Learned estimates of DFT results for real and hypothetical materials (not calculations):

Ba2O16Zr7 in R-3, #148, Dy incorporated on the Zr sublattice (Dy_Zr) by ML-DFT-HSE06 (remark: further charges may be stable; 4f levels left out) => E(0/−1) - E_VBM 0.72 eV
BeNa2S4Si in I-4, #82, Si antisite on the S site (Si_S) by ML-DFT-HSE06 (remark: further charges may be stable) => E(0/−1) - E_VBM 2.71 eV
Mg3O9Te2 in P6_3/mmc, #194, N incorporated on the O sublattice (N_O) by ML-DFT-HSE06 (remark: further charges may be stable) => E(0/−1) - E_VBM 2.62 eV
Zn2Si2SbAs3 in C2, P on Si's site by ML-r2SCAN with HSE06 band edges (remark: further charges may be stable) => E(0/−1) - E_VBM 1.26 eV
Si2Se3S in Cm, Ti on Si's site by ML-r2SCAN+rVV10 with HSE06 band edges (remark: further charges may be stable) => E(0/−1) - E_VBM 2.35 eV
gallium(II) sulfide (GaS) in P6_3/mmc, #194, Br incorporated on the S sublattice (Br_S) by ML-DFT-HSE06 (remark: further charges may be stable) => E(0/−1) - E_VBM 1.92 eV
Rb3HfF7 in Cm, Rb vacancy by ML-r2SCAN with HSE06 band edges (remark: further charges may be stable) => E(0/−1) - E_VBM 2.41 eV
AgAlCa2S4 in I-42m, #121, Ca antisite on the Al site (Ca_Al) by ML-r2SCAN with HSE06 band edges (remark: further charges may be stable) => E(0/−1) - E_VBM 0.86 eV
SnSr2 in Pnma, #62, Mg incorporated on the Sn sublattice (Mg_Sn) by ML-DFT-HSE06 (remark: further charges may be stable) => E(0/−1) - E_VBM 0.37 eV
Li5PaS5 in C2/m, #12, missing S atom (V_S) by ML-DD-RSH-CAM (remark: further charges may be stable) => E(0/−1) - E_VBM 3.66 eV
gallium oxide (Ga2O3) in R-3c, #167, Zn incorporated on the Ga sublattice (Zn_Ga) by ML-PBE0 (remark: further charges may be stable) => E(0/−1) - E_VBM 1.17 eV
BiSbSe3 in P2_1/m, #11, In incorporated on the Bi sublattice (In_Bi) by ML-DD-RSH-CAM (remark: further charges may be stable) => E(0/−1) - E_VBM 0.83 eV
scandium disilicate (Sc2Si2O7) in Fd-3m, #227, Ni incorporated on the Sc sublattice (Ni_Sc) by ML-r2SCAN with HSE06 band edges (remark: further charges may be stable) => E(0/−1) - E_VBM 1.25 eV
InSbS in Pnma, Sb vacancy by ML-r2SCAN with HSE06 band edges (remark: further charges may be stable) => E(0/−1) - E_VBM 0.63 eV
lanthanum oxyselenide (La2O2Se) in P-3m1, #164, Ga incorporated on the La sublattice (Ga_La) by ML-DD-RSH-CAM (remark: further charges may be stable) => E(0/−1) - E_VBM 2.87 eV
aluminum selenide (Al2Se3) in Cc, #9, Be incorporated on the Al sublattice (Be_Al) by ML-DFT-HSE06 (remark: further charges may be stable) => E(0/−1) - E_VBM 0.50 eV
AgAuO2 in P2_1/c, #14, N incorporated on the O sublattice (N_O) by ML-DFT-HSE06 (remark: further charges may be stable) => E(0/−1) - E_VBM 1.28 eV
YOH in P21/c, O vacancy by ML-DFT-HSE06 (remark: further charges may be stable) => E(0/−1) - E_VBM 4.82 eV
α-calcium fluoride, Li incorporated on the Ca sublattice (Li_Ca) by ML-DFT-r2SCAN (remark: further charges may be stable) => E(0/−1) - E_VBM 2.19 eV
strontium indate (SrIn2O4) in Pnma, #62, C incorporated on the O sublattice (C_O) by ML-r2SCAN with HSE06 band edges (remark: further charges may be stable) => E(0/−1) - E_VBM 2.74 eV
AgO4VZn in Pnma, #62, Ag antisite on the Zn site (Ag_Zn) by ML-r2SCAN with HSE06 band edges (remark: further charges may be stable) => E(0/−1) - E_VBM 1.26 eV
Ga4GeO8 in C2/m, #12, In incorporated on the Ga sublattice (In_Ga) by ML-DD-RSH-CAM (remark: further charges may be stable) => E(0/−1) - E_VBM 5.92 eV
TaAsO4 in P21/m, Sn on Ta's site by ML-DFT-HSE06 (remark: further charges may be stable) => E(0/−1) - E_VBM 1.29 eV
ZrFe4Co2Ge7O25 in Cmc21, B on Ge's site by ML-DD-RSH-CAM (remark: further charges may be stable) => E(0/−1) - E_VBM 1.88 eV
ISb5Sr8 in P6_3, #173, interstitial H atom (H_i) by ML-DFT-HSE06 (remark: further charges may be stable) => E(0/−1) - E_VBM 0.60 eV
PbIn2S4 in C2/m, S vacancy by ML-DD-RSH-CAM (remark: further charges may be stable) => E(0/−1) - E_VBM 1.49 eV
RbSSe3 in P2_1/c, #14, Si incorporated on the Se sublattice (Si_Se) by ML-r2SCAN+rVV10 with HSE06 band edges (remark: further charges may be stable) => E(0/−1) - E_VBM 1.39 eV
lead fluoride sulfate (Pb2(SO4)F2) in C2/c, #15, Cl incorporated on the O sublattice (Cl_O) by ML-DFT-HSE06 (remark: further charges may be stable) => E(0/−1) - E_VBM 2.49 eV
Ba24CrO40Si7 in I-4m2, #119, missing O atom (V_O) by ML-DD-RSH-CAM (remark: further charges may be stable) => E(0/−1) - E_VBM 5.07 eV
Ni3O4 in P2_1/c, #14, missing O atom (V_O) by ML-DD-RSH-CAM (remark: further charges may be stable) => E(0/−1) - E_VBM 1.70 eV
ordered ZnGe0.5Si0.5P2 in I-4, #82, Al incorporated on the Si sublattice (Al_Si) by ML-DFT-HSE06 (remark: further charges may be stable) => E(0/−1) - E_VBM 0.04 eV
SiSe2 in P21/c, Cl on Se's site by ML-r2SCAN+rVV10 with HSE06 band edges (remark: further charges may be stable) => E(0/−1) - E_VBM 2.18 eV